Approximate values from a learned model for possibly hypothetical materials:

With ML-hybrid DFT (HSE06), we obtain for Cs3KAl3GaAs4H4 (P-1) an estimated band gap of 2.72 eV.
Calculations on CaCdZn2S4 (I-42m) with ML-G0W0 with spin-orbit coupling yield an estimated band gap of 3.45 eV.
Calculations on LiSn2P3 (Cmc21) with ML-evGW0 yield an estimated band gap of 2.08 eV.
With ML-HSE06 with spin-orbit coupling, we obtain for KGe3As3 (Pbam) an estimated band gap of 1.31 eV.
With ML-hybrid DFT (HSE06), we obtain for CaZnO2 (R-3m) an estimated band gap of 4.27 eV.
Calculations on VRePdO2F12 (P-1) with ML-hybrid DFT (HSE06) yield an estimated band gap of 3.10 eV.
With ML-hybrid DFT (HSE06), we obtain for B2S3 (Ama2) an estimated band gap of 3.02 eV.
With ML-hybrid DFT (HSE06), we obtain for BaBi4Ti4O15 (Cm) an estimated band gap of 3.73 eV.
Calculations on Hg8Se7S (F-43m) with ML-hybrid DFT (HSE06) yield an estimated band gap of 0.00 eV.
With ML-hybrid DFT (HSE06), we obtain for RbSrCCl7 (F23) an estimated band gap of 4.94 eV.
Calculations on TlBrF (P4/mbm) with ML-hybrid DFT (HSE06) yield an estimated band gap of 2.37 eV.
With ML-hybrid DFT (HSE06), we obtain for Bi17As2 (C2/m) an estimated band gap of 0.00 eV.